Q: What does ML-r2SCAN+U shifted to the HSE06 gap give for barium lanthanum nickel oxide (Ba2LaNiO6) (No. 14)?
A: The refractive-index anisotropy at 589 nm is 0.142.

Task: estimate the ML-r2SCAN shifted to the HSE06 gap result for Ba3Ge2B6O16 (P-1).
Answer: refractive-index anisotropy at 589 nm 0.034

Q: What does ML-r2SCAN shifted to the HSE06 gap give for CaSbF5 (Pbcm)?
A: The refractive-index anisotropy at 589 nm is 0.047.

Task: estimate the ML-r2SCAN shifted to the HSE06 gap result for SrCeCrN4 (P21/m).
Answer: refractive-index anisotropy at 589 nm 0.50